Wherever a method is named below, the value is a machine-learned estimate of what it would give, not a calculation or measurement. Some random noise has been added.

System: a defect pair of the Cu interstitial and the Ru interstitial in zinc-blende GaP (F-43m); functional: ML-predicted HSE06 hybrid DFT; binding energy (positive if they attract) (between neutral defects): 0.53 eV.
Note that the ML-predicted HSE06 hybrid DFT binding energy (positive if they attract) (between neutral defects) for a nearest-neighbor Co_{i}–O_{i} pair in corundum (aluminum oxide) is 4.7 eV.
ML-predicted HSE06 hybrid DFT | a pair made of interstitial tungsten and interstitial palladium (W_{i}–Pd_{i}) in 4H-silicon carbide | binding energy (positive if they attract) (between neutral defects) | 2.82 eV
Property: association energy (neutral defects, energy cost of separating the pair); system: a complex of N on the O site and a Mo interstitial in hexagonal lanthanum(III) oxide (P3̄m1, No. 164); ML-predicted HSE06 hybrid DFT value: about 3.9 eV.
For reference, the ML-predicted HSE06 hybrid DFT complex binding energy (neutral pair from neutral constituents, positive means attraction) for a pair made of S in an interstitial position and a substitutional Si impurity at the Sn site (S(i)–Si(Sn)) in tetragonal OSn is 2.64 eV.
What does ML-predicted HSE06 hybrid DFT give for the binding energy (positive if they attract) (between neutral defects) of a pair made of boron-site lithium and arsenic-site chlorine in cubic boron arsenide? 3.51 eV.
As for the first-neighbour pair formed by the rhenium-on-Mo substitution and an added vanadium atom on top of the layer in single-layer MoSe2 (remark: all defects neutral), the defect-pair binding energy with ML-predicted HSE06 hybrid DFT comes out at 1.6 eV.
Question: For Si on Te's site next to interstitial Fe in zinc-blende CdTe (F-43m), what is the complex binding energy for neutral defects (energy cost of separating the pair) in ML-predicted HSE06 hybrid DFT? Answer: 2.19 eV.
[ML-predicted HSE06 hybrid DFT] The E_b for neutral defects (positive if bound) for Si on Ge's site next to interstitial Cu in rutile GeO2 (P42/mnm) is 0.3 eV.
[ML-predicted HSE06 hybrid DFT] The binding energy E_b for neutral pair from neutral constituents (positive if bound) for interstitial Li next to interstitial O in wurtzite BeO (P63mc) is 4.26 eV.
The entry for interstitial C next to interstitial Zr in cubic BAs (F-43m) records the ML-predicted HSE06 hybrid DFT E_b for neutral defects (isolated defects minus complex) as about 2.7 eV.
At the ML-predicted HSE06 hybrid DFT level, the binding energy of the complex (energy cost of separating the pair) for neutral defects for a Nb–Ni defect pair (Nb_Sn–Ni_i) in rutile tin dioxide is 0.1 eV.
